Cu2LaSc2 in #127, (221) facet by ML-r²SCAN -> specific surface energy 1.2 J m-2
CuF2O2Rb3 in #71, at a temperature of 300 K by ML-r²SCAN+rVV10 -> phonon thermal conductivity of the isotopically pure crystal 1.6 W/mK
KMgF3(100) grown on ZrB2(10-11) by ML-r²SCAN+rVV10 (remark: this method failed a lab check) -> W_sep 0.8 J m-2
MgIr2 on top of InGaP2(001) by ML-r²SCAN with HSE06 band edges (remark: this method failed a lab check) -> Schottky barrier to the conduction band 0.7 eV
triclinic HfZrO4(001) [baddeleyite (001)] grown on MgSe(100) by ML-r²SCAN+rVV10 (remark: this method failed a lab check) -> W_sep 1.4 J m-2
CoNTa3 in #2, (11-1) facet by ML-r²SCAN -> specific surface energy 2.6 J m-2
Sr0.5Ca0.5Hf0.25Sn0.75O3/Sr0.5Pb0.5TiO3 on Sr0.5Pb0.5SnO3(001) by an ML model of a dielectric-dependent hybrid + SOC (remark: this method failed a lab check) -> conduction-band edge of Sr0.5Pb0.5TiO3 above that of Sr0.5Ca0.5Hf0.25Sn0.75O3 -1.1 eV
amorphous SiO2/HfO2 with an oxide layer of 50% Po and 50% Zr, at 10.9×10¹⁴ cations/cm² by ML-r²SCAN (remark: a learned potential made the glass; this method failed a lab check; the HfO2 is largely crystalline) -> V_th shift -0.68 V
Na7Li8La9 in R-3m by ML-r²SCAN, quasi-harmonic to first order -> mean linear thermal expansion coefficient at room temperature from r2SCAN 26 10⁻⁶/K
GaI7Se in #7 by ML-HSEsol (remark: without LO-TO splitting) -> highest-frequency Γ mode without LO–TO splitting 245 cm^-1
Li9NS3 in #221 by ML-HSE -> predicted band gap E_g 3.5 eV
HfSi2 on top of 4H-SiC(0001) by ML-r²SCAN -> interface energy per unit area 1.7 J m-2
Al3Co4 in #139, (105) facet by ML-r²SCAN -> specific surface energy 2.3 J m-2
Ir3O10V2 in #64 by ML-r²SCAN -> intraband plasma frequency 1.2 eV
CuTi2SbO6 in I-4m2, (118) surface, from the bulk band edges by ML-r²SCAN -> ionization potential 4.9 eV
AlCa3Sb3 in #62 by ML-r²SCAN -> average LTC at room temperature excluding isotope scattering, from r2SCAN Boltzmann transport calculations 1.7 W/mK
monolayer WSSe (S side down) on Ru(0001) by ML-r²SCAN+rVV10 -> unrelaxed work of separation W_sep 1.5 J m-2
AsHNNaO2 in #148 by ML-r²SCAN -> m_h* 15 m₀
amorphous Si-Se-As (31 at.% Se and 7 at.% As, balance Si) by ML-r²SCAN (remark: a learned potential made the glass) -> static relative permittivity 10
B2MgN4Sn in #121, (102) facet by ML-r²SCAN -> ionization potential 4.9 eV
ThAuAl3 in I4mm by ML-r²SCAN -> intrinsic resistivity at 300 K 22 μΩ·cm
Ba3TiMo2O9 in P1 by ML-r²SCAN+U -> m_h* 2.8 m₀
ScTi3C4 in R-3m by ML-r²SCAN -> intraband plasma frequency 4.8 eV
Hf4O18Pd2Sn3 in #14, (011) facet by ML-r²SCAN -> specific surface energy 1.5 J m-2
In0.3125Al0.375Ga0.3125Sb/In0.1875Al0.125Ga0.6875Sb on In0.25Al0.75Sb(001) by ML-HSE06 + SOC (remark: this method failed a lab check) -> valence-band edge of In0.3125Al0.375Ga0.3125Sb above that of In0.1875Al0.125Ga0.6875Sb -0.1 eV
amorphous Si15Ge21As28S36 by ML-r²SCAN (remark: a learned potential made the glass) -> static relative permittivity 11
Cs3CdSn2Br9 in Pnma, interstitial As by an ML model of the study of a defect (r²SCAN+rVV10, against HSE06's band edges) (remark: further charges may be stable) -> defect formation energy at mid-gap under the most favorable growth conditions 1.8 eV
Ba0.5Sr0.5HfO3/SrHf0.25Sn0.75O3 grown on YLuO3(001) by an ML model of a dielectric-dependent hybrid + SOC (remark: this method failed a lab check) -> valence-band edge of Ba0.5Sr0.5HfO3 above that of SrHf0.25Sn0.75O3 0.2 eV
Ni(111)/1L-SnSe junction by ML-r²SCAN+rVV10 with HSE06 band edges (remark: this method failed a lab check) -> Schottky barrier to the conduction band 0.6 eV
Na3O3Sb in #217, antimony-site copper by ML-r²SCAN with HSE06 band edges (remark: further charges may be stable) -> acceptor level (0/−) above E_v 1.9 eV
Ba2S4Ti in #14, (110) facet by an ML model of the study of adsorption in HSE06 (starting from r²SCAN+rVV10's structures) -> adsorption energy E_ads of H at the HSE06 level 0.7 eV
Be2CN2O in #166 by ML-HSE -> predicted band gap E_g 4.4 eV